Calculated results with some random noise added

4H-SiC, first-neighbour pair formed by a vacant Si site and Ge substituting for Si by approximate HSE06 (remark: Ge_Si–v_Si can rearrange into a lower defect) -> -2/-3 level, VBM-referenced 2.77 eV
o-HfO2 (Pca21), complex of the Ta-on-Hf substitution and Sc substituting for Hf at nearest-neighbour separation by approximate HSE06 (remark: some electrons of Sc_Hf–Ta_Hf(-5) may be the host's own; Sc_Hf–Ta_Hf(-5) may not be converged; some electrons of Sc_Hf–Ta_Hf(-6) may be the host's own; Sc_Hf–Ta_Hf(-6) may not be converged) -> ε(-5/-6) above the valence band maximum 6.25 eV
HfZrO4 (Pc), complex of a La_Zr substitution and a Ta_Hf substitution, an ordered alloy by approximate HSE06 (remark: the host may rearrange around La_Zr–Ta_Hf(+2)) -> position of the +2/+1 level above the VBM 0.6 eV
wurtzite AlN (P63mc), one Ca atom in place of a host Al atom paired with Ca at a site normally held by Al at nearest-neighbour distance by approximate HSE06 -> ε(+1/0) referenced to the valence band edge 0.3 eV
wurtzite GaN, nearest-neighbour configuration of substitutional Al on the Ga site and C occupying one Ga site by approximate HSE06 -> +2/+1 thermodynamic level (from VBM) 0.43 eV